interface between Rh<sub>2</sub>P and 3C-SiC(100) by ML-r2SCAN with HSE06 band edges (remark: this method failed a lab check) => n-type Schottky barrier height 0.62 eV
interface between VNi<sub>3</sub> and GaN(0001) by ML-r2SCAN with HSE06 band edges (remark: this method failed a lab check) => n-type Schottky barrier height 0.79 eV